Machine-learning estimates, not calculations

Q: What does estimated r2SCAN+rVV10 give for Pnma Ni3B (010) on top of P-3c1 Mg4Nb2O9 (0001) (remark: this method failed a lab check: work of separation)?
A: The interfacial work of separation is 2.1 J m-2.

Q: What does estimated r2SCAN+rVV10 give for I-42d AgGaTe2 (101) on top of P63/mmc MoTe2 (0001)?
A: The interfacial work of separation is 0.2 J m-2.

Q: What does estimated r2SCAN+rVV10 give for P42/mnm Ti2N (110) on top of Im-3m V (110)?
A: The interfacial work of separation is 3.9 J m-2.

Q: What does estimated r2SCAN+rVV10 give for Pm-3m Sc3InN (100) on top of P21/m TiS3 (10-1) (remark: this method failed a lab check: work of separation)?
A: The interfacial work of separation is 3.1 J m-2.

Task: estimate the estimated r2SCAN+rVV10 result for P6/mmm LaCu2(0001) on P63/m Sr3GaN3(0001) (remark: this method failed a lab check: work of separation).
Answer: interfacial work of separation 1.8 J m-2

Q: What does estimated r2SCAN+rVV10 give for Fm-3m Co2FeAl (110) on top of R-3m Y2C (10-14)?
A: The interfacial work of separation is 2.4 J m-2.

Q: What does estimated r2SCAN+rVV10 give for the Ca (111)–Mo-terminated Mo3Si (110) (A15 structure) interface (remark: this method has passed no lab check, and failed one on pairs that react)?
A: The interfacial work of separation is 2.3 J m-2.

Q: What does estimated r2SCAN+rVV10 give for R-3m PtCoO2 (01-12) on top of Pa-3 RuTe2 (100) (remark: this method failed a lab check: work of separation)?
A: The interfacial work of separation is 1.4 J m-2.

Q: What does estimated r2SCAN+rVV10 give for P6/mmm VB2 (10-12) on top of Cmcm TaB (001)?
A: The interfacial work of separation is 4.7 J m-2.

Task: estimate the estimated r2SCAN+rVV10 result for F-43m InP (100) on top of Fm-3m Li2S (110).
Answer: interfacial work of separation 0.6 J m-2

Task: estimate the estimated r2SCAN+rVV10 result for P-62m TaN (11-20) on top of P4/nmm LaOBr (001) (remark: this method failed a lab check: work of separation).
Answer: interfacial work of separation 0.3 J m-2

Q: What does estimated r2SCAN+rVV10 give for Pnma SrZrO3 (010) on top of P4/nmm LaOF (001)?
A: The interfacial work of separation is 1.9 J m-2.